Estimated by a model fitted to DFT

Calculations on P_C–Cr_i in 4H-carborundum with ML-predicted HSE06 yield a pairing energy for P_C• + Cr_i•• → (P_C-Cr_i)••• (positive = bound) of -0.86 eV.